Output of a DFT surrogate for materials that may not exist (not first-principles results).

Calculations on the La0.5Y0.5Al0.5Sc0.5O3/SrSnO3 heterojunction, pseudomorphic on SrHf0.5Ge0.5O3(001) with an ML model of a dielectric-dependent hybrid with spin–orbit coupling (remark: this method failed a lab check) yield a VBO (La0.5Y0.5Al0.5Sc0.5O3 relative to SrSnO3) of 0.72 eV.
Calculations on β-Al1.5Ga0.5O3/β-Al1.25In0.5Ga0.25O3 on β-In0.25Ga1.75O3(010) with an ML model of a dielectric-dependent hybrid with spin–orbit coupling (remark: this method failed a lab check) yield a VBO (β-Al1.5Ga0.5O3 relative to β-Al1.25In0.5Ga0.25O3) of 0.04 eV.